Machine-learning estimates, not calculations

When a nearest-neighbor pair of an extra, interstitial Cu atom and Pt on the Si site in Si-I is calculated with ML-predicted HSE06, the binding energy for Pt_Si(0) + Cu_i(+1) → Pt_Si–Cu_i(+1) is 0.49 eV.
We ran estimated HSE06 on a complex of a F interstitial and a Na_i interstitial in monoclinic HfO2 [P21/c] and found that its binding energy when E_F lies at the conduction band's bottom is 0.31 eV.
We ran ML-HSE06 on magnesium substituting for silicon beside a Ga_O substitution in α-quartz SiO2 and found that its binding energy (positive if they attract) (Ga_O(+2) + Mg_Si(0) → Ga_O–Mg_Si(+2)) is 7.4 eV.
When the Ba_Al-Si_Al complex in α-Al2O3 is calculated with ML-predicted HSE06, the binding energy of the pair in charge state -2 is 0.28 eV.
We ran surrogate HSE06 on the P_Ga-N_i pair in wurtzite GaN and found that its complex binding energy, P_Ga(+2) + N_i(+1) → P_Ga–N_i(+3) is -0.91 eV.